Output of a DFT surrogate for known or invented materials (not calculations).

We ran ML-r²SCAN, quasi-harmonic to first order on Ir$_6$O$_{19}$Ta$_4$ [I23] and found that its mean linear thermal expansion at 300 K by r2SCAN is 3.5 10⁻⁶/K.